Estimated by a model fitted to DFT

A defect pair of an iron substitutional on hafnium and a phosphorus substitutional on oxygen in baddeleyite-type HfO2 was studied in estimated HSE06 (remark: shallow levels aren't counted), where its transition level above valence band (+6/+4) equals 1.22 eV.